Please note that all values here are machine-learned estimates of the indicated method's results, not actual calculations or measurements. Some random noise has been added.

Based on estimated DFT-HSE06, the binding energy Eb (energy released on pairing) for neutral defects for Co on Hf's site next to Ga on Hf's site in HfSiO4 (I41/amd) is estimated at 0.67 eV.
Estimated DFT-HSE06 | the As–Cu complex (As_{B}–Cu_{i}) in h-BN | binding energy (positive if they attract) (between neutral defects) | 2.1 eV
For a system consisting of the vacancy-Sb pair (V_{Be}–Sb_{Be}) in wurtzite beryllium oxide, the estimated DFT-HSE06 Eb for neutral defects (energy cost of separating the pair) is 8.45 eV.
In estimated DFT-HSE06, the binding energy (positive if they attract) (between neutral defects) associated with the Cl(i)-Nb(Ge) complex in quartz-type GeO2 is about 4.3 eV.
The binding energy (positive if they attract) (between neutral defects) that estimated DFT-HSE06 assigns to the aluminum–lithium complex (Al_i–Li_i) in B1 MgO is 1.3 eV.
If estimated DFT-HSE06 is used for a Li_Zn-W_Zn pair in ZnSe (zinc selenide), the resulting binding energy for neutral defects (positive means attraction) is 2.6 eV.
Question: For Ba on Sr's site next to interstitial Al in tetragonal SrTiO3 (I4/mcm), what is the E_bind (positive means attraction) for neutral defects in estimated DFT-HSE06? Answer: 0.7 eV.
